Surrogate-model predictions

According to ML-r2SCAN+rVV10, the L12 NbIr3(111)/hexagonal SrAg5(10-10) interface has a work of separation of 2.69 J/m².
At the ML-r2SCAN+rVV10 level, the bcc Nb(100)/trigonal Ta2C(0001) interface shows a work of separation of 4.61 J/m².
According to ML-r2SCAN+rVV10, P63/mmc Re(0001) on R-3c Ti2O3(0001) has a work of separation of 2.39 J/m².
At the ML-r2SCAN+rVV10 level, the orthorhombic BaMgF4(010)/monoclinic Cu2SiS3(010) interface shows a work of separation of 0.44 J/m².
At the ML-r2SCAN+rVV10 level, the CsCl-type LiTl(110)/hexagonal MoN(10-10) interface shows a work of separation of 1.65 J/m².
At the ML-r2SCAN+rVV10 level, the cubic ScPd3(110)/2H-AgAlO2(10-10) interface (remark: this method failed a lab check: work of separation) shows a work of separation of 1.81 J/m².
At the ML-r2SCAN+rVV10 level, the hexagonal Ti5Si3(10-11)/tetragonal BaSe3(101) interface (remark: this method failed a lab check: work of separation) shows a work of separation of 3.34 J/m².
At the ML-r2SCAN+rVV10 level, the CsCl-type PrHg(111)/body-centered tetragonal In(110) interface shows a work of separation of 1.96 J/m².
According to ML-r2SCAN+rVV10, the hexagonal LaSeF(10-10)/tetragonal Ba2SnO4(001) interface has a work of separation of 0.76 J/m².
According to ML-r2SCAN+rVV10, the cubic SrTl(110)/cubic TiN(100) interface has a work of separation of 1.1 J/m².
According to ML-r2SCAN+rVV10, the cubic Ir(100)/monoclinic Pt6Si5(001) interface has a work of separation of 5.13 J/m².
According to ML-r2SCAN+rVV10, R-3m SnSb2Te4(0001) on P-62m CaAgAs(10-10) has a work of separation of 0.82 J/m².
According to ML-r2SCAN+rVV10, Pm-3m ThRh3(100) on Pm-3m VRh3(100) has a work of separation of 5.58 J/m².
According to ML-r2SCAN+rVV10, the ferroelectric orthorhombic HfO2(100)/rhombohedral BaGeF6(10-10) interface has a work of separation of 0.75 J/m².
According to ML-r2SCAN+rVV10, the hexagonal CrSb(0001)/rock-salt LiF(100) interface (remark: this method failed a lab check: work of separation) has a work of separation of 0.65 J/m².
According to ML-r2SCAN+rVV10, the kagome CoSn(10-10)/tetragonal PbTiO3(100) interface (remark: this method failed a lab check: work of separation) has a work of separation of 1.35 J/m².
According to ML-r2SCAN+rVV10, P6222 NbSi2(0001) on P63mc CdSe(10-10) (remark: this method failed a lab check: work of separation) has a work of separation of 1.24 J/m².
At the ML-r2SCAN+rVV10 level, the cubic HfB12(111)/cubic TiIr3(100) interface shows a work of separation of 6.09 J/m².
At the ML-r2SCAN+rVV10 level, the tetragonal V5Si3(101)/cubic InP(110) interface (remark: this method failed a lab check: work of separation) shows a work of separation of 2.61 J/m².
At the ML-r2SCAN+rVV10 level, the MnP-structured PdSi(111)–CuPd(110) interface (remark: this method has passed no lab check, and failed one on pairs that react) shows a work of separation of 3.12 J/m².
At the ML-r2SCAN+rVV10 level, the orthorhombic Ni2Ge(100)/orthorhombic Bi2O2S(021) interface (remark: this method failed a lab check: work of separation) shows a work of separation of 1.21 J/m².
According to ML-r2SCAN+rVV10, the hexagonal NbSe2(0001)/orthorhombic Ru2Si(001) interface has a work of separation of 1.54 J/m².
According to ML-r2SCAN+rVV10, Pa-3 CuS2(100) on P4/nmm PbClF(001) (remark: this method failed a lab check: work of separation) has a work of separation of 0.46 J/m².
At the ML-r2SCAN+rVV10 level, the C(110) (diamond type)–Ce(001) interface (remark: this method failed its lab check) shows a work of separation of 4.3 J/m².
At the ML-r2SCAN+rVV10 level, the C40 TaGe2(10-10)/orthorhombic BaTiO3(010) interface (remark: this method failed a lab check: work of separation) shows a work of separation of 1.84 J/m².
At the ML-r2SCAN+rVV10 level, Pnma Cr3C2(101) on P6/mmm NbAu2(10-11) shows a work of separation of 3.91 J/m².
At the ML-r2SCAN+rVV10 level, the WC-ended ζ-Fe2N-structured W2C(110)–Mg(0001) interface (remark: this method has passed no lab check, and failed one on pairs that react) shows a work of separation of 2.83 J/m².
According to ML-r2SCAN+rVV10, the monoclinic NdSe2(100)/trigonal BaMg2P2(10-11) interface has a work of separation of 0.79 J/m².
At the ML-r2SCAN+rVV10 level, the tetragonal CdZnTe2(001) [zincblende (100)]/orthorhombic Zn2SnO4(001) [spinel (100)] interface shows a work of separation of 1.2 J/m².
At the ML-r2SCAN+rVV10 level, the D022 NbGa3(112)/orthorhombic ZnSiN2(010) interface (remark: this method failed a lab check: work of separation) shows a work of separation of 2.04 J/m².
According to ML-r2SCAN+rVV10, the tetragonal FeNi(100)/monoclinic CuAl(001) interface has a work of separation of 3.76 J/m².
According to ML-r2SCAN+rVV10, Fddd TiSi2(001) on Pm-3m CsBr(110) (remark: this method failed a lab check: work of separation) has a work of separation of 0.54 J/m².